Machine-learning estimates, not calculations

R32 Ni3Se2(01-12) on P213 CoSi(110)
functional: estimated r2SCAN+rVV10
work of separation: 2.08 J/m²